Surrogate-model predictions

| Formula | Method | Remark | Result |
|---|---|---|---|
| orthorhombic CuTe(001)/tetragonal Cu$_{2}$ZnGeSe$_{4}$(101) stack | ML-estimated r2SCAN+rVV10 | this method failed a lab check: work of separation | ideal work of separation (W$_{sep}$) 0.23 J m-2 |
| Fd-3m YRh2(100) on I41/amd TiO2(112) | ML-estimated r2SCAN+rVV10 | this method failed a lab check: work of separation | ideal work of separation (W$_{sep}$) 2.25 J m-2 |
| P-3m1 CaMg2N2(0001) on I-42d MgGeAs2(100) | ML-estimated r2SCAN+rVV10 | - | ideal work of separation (W$_{sep}$) 1.04 J m-2 |
| cubic ScPt$_{3}$(111)/hexagonal Na$_{3}$As(0001) stack | ML-estimated r2SCAN+rVV10 | this method failed a lab check: work of separation | ideal work of separation (W$_{sep}$) 1.18 J m-2 |
| cubic VH$_{2}$(111)/α-Pt$_{2}$Si(101) stack | ML-estimated r2SCAN+rVV10 | - | ideal work of separation (W$_{sep}$) 2.08 J m-2 |
| orthorhombic FeAl$_{3}$Si$_{2}$(001)/tetragonal Ba$_{2}$SnO$_{4}$(001) stack | ML-estimated r2SCAN+rVV10 | this method failed a lab check: work of separation | ideal work of separation (W$_{sep}$) 2.17 J m-2 |
| I4/mcm Nb5Ge3(110) on Im-3m Li(111) | ML-estimated r2SCAN+rVV10 | - | ideal work of separation (W$_{sep}$) 2.27 J m-2 |
| rhombohedral PdCoO$_{2}$(01-12)/rhombohedral CsGeI$_{3}$(11-20) stack | ML-estimated r2SCAN+rVV10 | this method failed a lab check: work of separation | ideal work of separation (W$_{sep}$) 0.52 J m-2 |
| hexagonal AlB$_{2}$(10-11)/hexagonal WB$_{2}$(0001) stack | ML-estimated r2SCAN+rVV10 | - | ideal work of separation (W$_{sep}$) 5.27 J m-2 |
| hexagonal FeSn(20-21)/hexagonal Ti(0001) stack | ML-estimated r2SCAN+rVV10 | - | ideal work of separation (W$_{sep}$) 3.55 J m-2 |
| loellingite FeAs$_{2}$(001)/orthorhombic InVO$_{4}$(011) stack | ML-estimated r2SCAN+rVV10 | - | ideal work of separation (W$_{sep}$) 1.44 J m-2 |
| CrB-type NiB(010)/orthorhombic P(010) stack | ML-estimated r2SCAN+rVV10 | this method failed a lab check: work of separation | ideal work of separation (W$_{sep}$) 1.13 J m-2 |
| γ′-Cu$_{3}$Al(001)/orthorhombic Ag$_{2}$BaSnS$_{4}$(001) stack | ML-estimated r2SCAN+rVV10 | this method failed a lab check: work of separation | ideal work of separation (W$_{sep}$) 0.87 J m-2 |
| cubic ScPt(111)/orthorhombic SiS$_{2}$(100) stack | ML-estimated r2SCAN+rVV10 | this method failed a lab check: work of separation | ideal work of separation (W$_{sep}$) 0.56 J m-2 |
| tetragonal Ti$_{2}$N(110)/orthorhombic CoB(210) stack | ML-estimated r2SCAN+rVV10 | - | ideal work of separation (W$_{sep}$) 4.47 J m-2 |
| orthorhombic SrSn(001)/monoclinic Ga$_{2}$Se$_{3}$(010) stack | ML-estimated r2SCAN+rVV10 | this method failed a lab check: work of separation | ideal work of separation (W$_{sep}$) 1.11 J m-2 |
| orthorhombic CaSO$_{4}$(010)/cubic BAs(100) stack | ML-estimated r2SCAN+rVV10 | - | ideal work of separation (W$_{sep}$) 0.57 J m-2 |
| cubic TiC(100)/antifluorite Rh$_{2}$P(110) stack | ML-estimated r2SCAN+rVV10 | - | ideal work of separation (W$_{sep}$) 2.69 J m-2 |
| A15 Nb$_{3}$Au(100)/cubic Sr$_{3}$SnO(110) stack | ML-estimated r2SCAN+rVV10 | - | ideal work of separation (W$_{sep}$) 1.5 J m-2 |
| hexagonal NbSe$_{2}$(0001)/orthorhombic Pd$_{3}$Te$_{2}$(110) stack | ML-estimated r2SCAN+rVV10 | - | ideal work of separation (W$_{sep}$) 0.69 J m-2 |
| F-43m CdS(100) on F-43m CdSe(100) | ML-estimated r2SCAN+rVV10 | - | ideal work of separation (W$_{sep}$) 0.93 J m-2 |
| cubic TmMg(100)/rhombohedral Bi(01-12) stack | ML-estimated r2SCAN+rVV10 | - | ideal work of separation (W$_{sep}$) 2.04 J m-2 |
| RuAl(110)/Nb-terminated aluminium diboride-structured NbB$_{2}$(0001) interface | ML-estimated r2SCAN+rVV10 | this method has passed no lab check, and failed one on pairs that react | separation work 5.2 J m-2 |
| tetragonal Nb$_{3}$B$_{2}$(110)/hexagonal Y$_{5}$Ge$_{3}$(10-10) stack | ML-estimated r2SCAN+rVV10 | - | ideal work of separation (W$_{sep}$) 3.91 J m-2 |